Approximate values from a learned model for known or invented materials (not simulated directly):

According to ML-HSE, SnCd₆Ti₂O₁₂ (C2) has a predicted band gap of 2.94 eV.
At the ML-r²SCAN level, HgCa2O3 (R-3m) shows a mean lattice thermal conductivity with one isotope of each element at 300 K by the Boltzmann equation in r2SCAN of 11.1 W/(m K).
According to ML-r²SCAN, HfTiGa3Au3 (Pmmn) has a phonon-limited resistivity at 300 K of 38.0 μΩ cm.
At the ML-r²SCAN level, Ag2GaInTe4 (I-4) shows a mean lattice thermal conductivity with one isotope of each element at 300 K by the Boltzmann equation in r2SCAN of 1.71 W/(m K).
At the ML-r2SCAN+rVV10 level, the orthorhombic perovskite-type LaScO₃(001)–CuZn(110) interface (remark: this method failed a lab check) shows a work of separation of 1.13 J/m².
According to ML-HSE06+SOC, Mg0.0625Cd0.125Zn0.8125O/In0.1875Ga0.8125N on AlN(0001) (remark: this method failed a lab check) has a hole barrier from the first layer into the second of -0.12 eV.
At the ML-r2SCAN with HSE06 band edges level, Ga₂AsSb(001) contacted by HfSn (remark: this method failed a lab check) shows an electron barrier of 0.04 eV.
At the ML-r2SCAN on a learned potential's paths level, Sr migration by the vacancy mechanism in Sr2Au3CoZr4 (P-4m2) (path: the easiest) shows a migration barrier of 0.99 eV.
According to ML-r²SCAN, Pt₂MgCa (Pmmm) has a predicted band gap of 0.00 eV.
According to ML-r2SCAN+rVV10, C₁₀H₁₈O₄ (P1̄) has an electron effective mass of 4.4 electron masses.
At the ML-r2SCAN+rVV10 level, La6PtF11 (C2/m) shows a predicted band gap of 0.04 eV.
At the ML-r²SCAN level, ZnO(101̄0) contacted by HfRu shows an interface energy of -1.12 J/m².